Machine-learning estimates, not calculations

When interstitial Cl next to interstitial vanadium (V, which isn't a vacancy) in diamond cubic Si (space group Fd-3m) is calculated with ML-estimated HSE06, the binding energy (positive if they attract) (between neutral defects) is 1.41 eV.
We ran ML-HSE06 on a K–K defect pair (K_i–K_i) in InP and found that its binding energy (positive if they attract) (K_i(+1) + K_i(+1) → K_i–K_i(+2)) is -0.28 eV.
We ran ML-estimated HSE06 on a Te–As defect pair (TeGe–AsGe) in Ge and found that its binding energy (positive if they attract) (Fermi level at the conduction band's bottom) is 0.29 eV.
We ran ML-estimated HSE06 on Mn on Hf's site next to interstitial O in HfZrO4 (space group Pc) (an ordered alloy) and found that its binding energy (positive if they attract) (between neutral defects) is 0.41 eV.
When a S–Ba defect pair (SN–BaAl) in AlN is calculated with ML-estimated HSE06, the binding energy (positive if they attract) (Fermi level at mid-gap) is 0.72 eV.
When a Bi–Be defect pair (BiSi–BeSi) in 4H-SiC (space group P63mc) is calculated with ML-estimated HSE06, the binding energy (positive if they attract) (Be_Si(-2) + Bi_Si(+1) → Be_Si–Bi_Si(-1)) is 1.25 eV.
We ran ML-HSE06 on Sr on Hf's site next to interstitial Cr in monoclinic HfO2 (space group P21/c) and found that its binding energy (positive if they attract) (Fermi level at mid-gap) is 1.35 eV.
When a C–Sn defect pair (C_i–Sn_Zn) in ZnSe is calculated with ML-predicted HSE06, the binding energy (positive if they attract) (Sn_Zn(+1) + C_i(0) → Sn_Zn–C_i(+1)) is 1.14 eV.
We ran ML-HSE06 on a Ga–C defect pair (GaO–CO) in hexagonal La2O3 and found that its binding energy (positive if they attract) (C_O(-2) + Ga_O(-2) → C_O–Ga_O(-4)) is -0.07 eV.
When a Zn–B defect pair (ZnZr–BZr) in monoclinic ZrO2 (space group P21/c) is calculated with ML-predicted HSE06, the binding energy (positive if they attract) (B_Zr(-1) + Zn_Zr(0) → B_Zr–Zn_Zr(-1)) is 1.16 eV.
We ran surrogate HSE06 on a Zr–Fe defect pair (ZrAl–FeAl) in α-Al2O3 (space group R-3c) and found that its binding energy (positive if they attract) (Fe_Al(-1) + Zr_Al(+1) → Fe_Al–Zr_Al(0)) is 1.02 eV.
When a Sc–Cl defect pair (ScGa–ClAs) in GaAs is calculated with ML-predicted HSE06, the binding energy (positive if they attract) (Fermi level at the valence band's top) is 0.38 eV.